1. V$_{3}$Tc on amorphous HfO$_{2}$: ML-r2SCAN (remark: a learned potential made the glass; this method failed a lab check) effective work function 3.84 eV
2. Ag$_{3}$Ru on amorphous SiO$_{2}$: ML-r2SCAN (remark: a learned potential made the glass; this method failed a lab check) effective work function 4.02 eV
3. crystalline NbAlN$_{2}$ on amorphous HfO$_{2}$, with 2 interfacial O atoms per nm²: ML-r2SCAN (remark: a learned potential made the glass; this method failed a lab check) effective work function 3.79 eV
4. V$_{3}$Ca on amorphous HfO$_{2}$: ML-r2SCAN (remark: a learned potential made the glass; this method failed a lab check) effective work function 3.27 eV